formula	space group	method	C33 [GPa]
NaOH	P21/m	ML-DFT-r2SCAN	59
monoclinic Ca3Ga4Si2	C2/m	ML-DFT-r2SCAN	118
rhombohedral LaSc(BO3)2	R-3	ML-DFT-r2SCAN	155
hexagonal ordered Mg0.5Zn0.5Ag3	P-6m2	ML-DFT-r2SCAN	159